Machine-learning estimates, not calculations

crystal, functional, remark, interfacial work of separation [J/m2]
orthorhombic IrSi(010)/trigonal HfSe2(0001) interface, ML-predicted r2SCAN+rVV10, this method failed a lab check: work of separation, 0.78
I4/mcm Hf2Si(211) on Pm-3m ZrRu(110), ML-predicted r2SCAN+rVV10, -, 4.07
Pm-3m TbMg(100) on R-3m KSmS2(10-14), ML-predicted r2SCAN+rVV10, this method failed a lab check: work of separation, 1.38
hexagonal Pd2Ge(11-21)/SnSe(111) (Cmcm) interface, ML-predicted r2SCAN+rVV10, this method failed a lab check: work of separation, 1.14
trigonal CaMg2As2(0001)/tetragonal Sr3Ti2O7(001) interface, ML-predicted r2SCAN+rVV10, -, 1.22
Fm-3m AcH2(110) on Fd-3m Mg2GeO4(110), ML-predicted r2SCAN+rVV10, this method failed a lab check: work of separation, 2.47
P42/nmc HfO2(001) on Pna21 BiInO3(110), ML-predicted r2SCAN+rVV10, -, 1.05
tetragonal NbAs(001)/fcc Pd(111) interface, ML-predicted r2SCAN+rVV10, -, 5.11
I4/mcm CuAl2(211) on Im-3 CoSb3(110), ML-predicted r2SCAN+rVV10, this method failed a lab check: work of separation, 2.01
Sc2Si2O7(110) (thortveitite type) with a Ti(0001) overlayer, ML-predicted r2SCAN+rVV10, this method failed a lab check: a work of adhesion's change between two substrates, 1.86
tetragonal NbPd3(112)/CsCl-type NdHg(110) interface, ML-predicted r2SCAN+rVV10, -, 2.83
hexagonal YB2(11-20)/ilmenite-type CaSnO3(01-12) interface, ML-predicted r2SCAN+rVV10, this method failed a lab check: work of separation, 2.03